Learned estimates of DFT results for real and hypothetical materials.

With ML-r2SCAN+rVV10, we obtain for Cu (111) deposited on MgSiN₂ (100) (remark: this method failed a lab check) an adhesion energy Wad (capped at twice the metal's surface energy) of 1.84 J m-2.

Calculations on Na (110) deposited on MgTiO₃ (0001) with ML-r2SCAN+rVV10 (remark: this method failed a lab check) yield an adhesion energy Wad (capped at twice the metal's surface energy) of 0.54 J m-2.

Calculations on Ga (010) deposited on MgF₂ (101) with ML-r2SCAN+rVV10 (remark: this method failed a lab check) yield an adhesion energy Wad (capped at twice the metal's surface energy) of 0.383 J m-2.

Calculations on In (101) deposited on SrO (110) with ML-r2SCAN+rVV10 (remark: this method failed a lab check) yield an adhesion energy Wad (capped at twice the metal's surface energy) of 1.03 J m-2.

With ML-r2SCAN+rVV10, we obtain for Fe (110) deposited on Ti-terminated Ti₅Si₃ (0001) (remark: this method failed a lab check) an adhesion energy Wad (capped at twice the metal's surface energy) of 3.47 J m-2.

Calculations on Ti (0001) deposited on Al-terminated LiAlO₂ (101) with ML-r2SCAN+rVV10 (remark: this method failed a lab check) yield an adhesion energy Wad (capped at twice the metal's surface energy) of 2.74 J m-2.

Calculations on Bi (0001) deposited on NbSi₂ (11−21) with ML-r2SCAN+rVV10 (remark: this method failed a lab check) yield an adhesion energy Wad (capped at twice the metal's surface energy) of 0.63 J m-2.

Calculations on Zn (0001) deposited on C-terminated Ti₃AlC (001) with ML-r2SCAN+rVV10 (remark: this method failed a lab check) yield an adhesion energy Wad (capped at twice the metal's surface energy) of 1.11 J m-2.

With ML-r2SCAN+rVV10, we obtain for Co(0001) on V2C(111) (ζ-Fe2N structure) (remark: this method failed a lab check) an adhesion energy Wad (capped at twice the metal's surface energy) of 3.82 J m-2.

Calculations on Tl(0001) on NaTaO3(010) (orthorhombic perovskite structure) with ML-r2SCAN+rVV10 (remark: this method failed a lab check) yield an adhesion energy Wad (capped at twice the metal's surface energy) of 0.409 J m-2.

With ML-r2SCAN+rVV10, we obtain for TiN (001) deposited on MoN-terminated MoN (11−20) (remark: this method failed a lab check) an adhesion energy Wad (capped at twice the metal's surface energy) of 3.01 J m-2.

With ML-r2SCAN+rVV10, we obtain for Pb (001) deposited on Ti₂N (101) (remark: this method failed a lab check) an adhesion energy Wad (capped at twice the metal's surface energy) of 0.93 J m-2.

With ML-r2SCAN+rVV10, we obtain for Hf (0001) deposited on BP (110) (remark: this method failed a lab check) an adhesion energy Wad (capped at twice the metal's surface energy) of 3.60 J m-2.

With ML-r2SCAN+rVV10, we obtain for Ag (111) deposited on MoC (10−11) (remark: this method failed a lab check) an adhesion energy Wad (capped at twice the metal's surface energy) of 2.33 J m-2.

Calculations on Ca(001) on MgAl2O4(001) (spinel structure) with ML-r2SCAN+rVV10 (remark: this method failed a lab check) yield an adhesion energy Wad (capped at twice the metal's surface energy) of 0.70 J m-2.

With ML-r2SCAN+rVV10, we obtain for Rh (001) deposited on LiGaO₂ (100) (remark: this method failed a lab check) an adhesion energy Wad (capped at twice the metal's surface energy) of 2.21 J m-2.